Estimates, from a fitted model

Each compound, then its ML-estimated refractive index
(NH4)2Cu2(SF4)3, 1.50
BaGa2As4O14, 1.75
PdKF3, 1.82
BiAsRh2F12, 1.78
Te0.2S0.8, 2.69
GeB2F8, 1.40
Na2Cd(CO3)2, 1.63
Sn2La4Tm2O13, 2.02
selenium hexafluoride (SeF6), 1.33
strontium bromide iodide (SrIBr), 1.91
Ni2Rb2S3O12, 1.61
monoclinic Mg0.25Ni0.75P2O6 (space group C2/c), 1.63
Pr6Ti2Se7O6, 2.87
CsGeF3, 1.51
cubic Pt3Br2 (space group Ia-3), 2.69
CoTiCsO4, 1.95
Mg0.6Ca1.4NbN3, 2.54
Na2LiAsO4, 1.56
orthorhombic TlTiNdSrO6 (space group Pnma), 2.25
YbSmO3, 2.01
ZnBe2GeF10, 1.37
Ti0.96Mg0.04O2, 2.54
NbGdSr2O6, 2.07
Ca0.85Ba0.15H2, 1.97